Within ML-r2SCAN+rVV10, YTaB (P-3m1) is found to have an estimated E_gap of 0.0 eV.